Estimated by a model fitted to DFT

crystal & case & method & binding energy at E_F = mid-gap [eV] \\
\hline
4H-SiC & Zn-on-Si substitution in the first coordination shell of the Y-on-C substitution & ML-predicted HSE06 & 2.06 \\